According to ML-r2SCAN, Pd3Cd2MgHf3O15 (Pmn21) has a Tr(κ_L)/3 of the isotopically pure material at 300 K (BTE, r2SCAN functional) of 4.1 W/(m·K).